However they are worded, all statements below give machine-learned estimates of the named method's results, not calculations or measurements. Some random noise has been added.

Property: binding energy (separated minus paired, all defects neutral); system: one Fe atom in place of a host Si atom and Zr substituting for Si side by side in SiGe (F-43m); ML-estimated HSE06 value: about 0.89 eV.
The stepwise interstitial binding energy obtained with ML-estimated HSE06 for a single Al interstitial bound to a monovacancy with two Ga substituted in its first shell in silicon (remark: all defects neutral) is 4.2 eV.
With ML-estimated HSE06, the defect binding energy (pair and separate parts all uncharged, positive means bound) for a pair of adjacent defects in TiO2 (I41/amd) comprising the Co-on-Ti substitution and the Ag_i defect is 3.1 eV.
We consider Zr5Ge3 (Mn5Si3 type) on Ge(111) with C at an interstitial site at the interface (remark: an idealized interface), for which the ML-estimated r2SCAN interfacial dopant segregation energy is -6.6 eV.
For the Sb_As substitutional defect directly beside a single Co interstitial in BAs (F-43m), we find the ML-estimated HSE06 pair stabilization energy (energy saved by combining two neutral defects into a neutral complex) to be 1.0 eV.
[ML-estimated HSE06] The pair binding strength (energy by which the neutral pair lies below its separate neutral constituents) for zinc-blende CdTe containing Si on the Te sublattice and the Cu_Cd substitutional defect as nearest neighbours is 0.3 eV.
Applied to interstitial S attached to a vacant site bordered by one Sb in substitutional positions in germanium (remark: all defects neutral), ML-estimated HSE06 gives the incremental interstitial binding energy as about 3.1 eV.
With exchange and correlation described by ML-estimated HSE06, the pairwise binding energy for a pair of adjacent defects in ZrO2 comprising a single Ru interstitial and an interstitial S atom (remark: all defects neutral) is about 3.9 eV.
With exchange and correlation described by ML-estimated r2SCAN, the bulk-to-interface segregation energy for an interface between Sr (fcc) and SiGe(001) containing the Sb_Si substitutional defect (remark: an idealized interface) is -2.4 eV.
